Surrogate-model predictions

crystal & case & functional & E$_b$ (positive means attraction) for Si$_\text{N}^{+1}$ + F$_\text{i}^{+1}$ ⇌ (Si$_\text{N}$-F$_\text{i}$)$^{+2}$ [eV] \\
\hline
zinc blende BN & Si-for-N substitution paired with a F interstitial (Si$_\text{N}$–F$_\text{i}$) & estimated HSE & 3.55 \\